The following values are all machine-learning estimates of the named functional's results, rather than calculations or measurements. Some random noise has been added.

The value we adopt for the ML-predicted HSE06 pairing energy (isolated neutral defects minus neutral pair, positive if bound) of one Nb atom adsorbed on the sheet immediately neighbouring substitutional Li on the Mo site in monolayer MoS2 is 6.28 eV.
At the ML-predicted HSE06 level, the pairwise binding energy for Ag at a site normally held by Ge in the first coordination shell of the Li interstitial in SiGe (F-43m) (remark: all defects neutral) is about 1.1 eV.
The predicted separation energy per unit area (after relaxation, impurity kept on the side that minimizes the energy) for the La(001)/β-YF3-type YF3(010) interface with a sheet density of 1.3e15 N atoms per cm² (remark: not checked against measurements), using ML-predicted r2SCAN, is 1.4 J/m².
Checked the ML-predicted r2SCAN+rVV10 interfacial work of separation (both surfaces relaxed, impurity retained by the one that binds it more strongly) for the Ca(001)/Hf-ended HfB2(0001) (aluminium diboride structure) stack with a sheet density of 4.3e14 O atoms per cm² between the layers (remark: this method has passed no lab check, and failed one on pairs that react) and got 1.61 J/m².
The short answer is that the ML-predicted r2SCAN dopant segregation energy (best interface site relative to the semiconductor interior, negative if the interface is preferred) for Ir2Si on Si(111) with the Pd_i defect at the interface (remark: an idealized interface) is about -1.48 eV.
